Compound & Symmetry & Theory & Predicted band gap [eV] \\
\hline
Zn$_{8}$Cu$_{2}$Ni$_{3}$Pd$_{3}$ intermetallic & P4/mmm & ML-r2SCAN & 0.0 \\
KO$_5$Sn$_6$Te$_2$Ti$_2$ & #194 & ML-r²SCAN+rVV10 & 0.0 \\